Surrogate-model predictions

Crystal & Space group & System & Method & Remark & Result \\
\hline
monoclinic HfO2 & - & Na_i defect next to C on the Hf sublattice & surrogate HSE06 & shallow levels aren't counted & position of the +4/+3 level above the VBM 0.09 eV \\
CuAu-I ordered InGaAs2 & P-4m2 & substitutional S on the As site and the Zr-on-In substitution on neighbouring sites, an ordered alloy & surrogate HSE06 & shallow levels aren't counted & +2/0 ionization level above the VBM 0.51 eV \\
rock-salt MgO & - & nearest-neighbour pair of the Cl_i defect and an empty O lattice site & surrogate HSE06 & shallow levels aren't counted & energy of the +2/+1 transition above the valence band top 2.2 eV \\
monoclinic Ga2O3 & - & Si substituting for O adjacent to Sr substituting for Ga & ML-estimated HSE06 & shallow levels aren't counted & transition level above valence band (+3/+1) 2.51 eV \\
4H-SiC & P63mc & substitutional Cu on the Si sublattice next to Ga on the Si site & ML-estimated HSE06 & shallow levels aren't counted & ε(-2/-3) referenced to the valence band edge 1.83 eV \\
α-Al2O3 & R-3c & Be substituting for Al paired with a S_O substitution & surrogate HSE06 & shallow levels aren't counted & transition level above valence band (+5/+3) 0.41 eV \\
monoclinic ZrO2 & - & extra Cu atom between lattice sites directly beside one N atom in an interstitial position & ML-HSE06 & shallow levels aren't counted & -1/-3 ionization level above the VBM 5.01 eV \\
Hf0.5Zr0.5O2 in hafnia's polar orthorhombic form, with Hf and Zr in alternate (001) planes & - & single Co interstitial adjacent to N occupying one O site & ML-estimated HSE06 & shallow levels aren't counted & position of the +6/+4 level above the VBM 1.2 eV \\